# Neural-network predictions for possibly hypothetical materials

Task: estimate the ML-r2SCAN+rVV10 result for Ta$_{0.53}$Al$_{0.23}$Hf$_{0.24}$O$_{2.15}$ glass (remark: a learned potential made the glass).
Answer: Young's modulus 111 GPa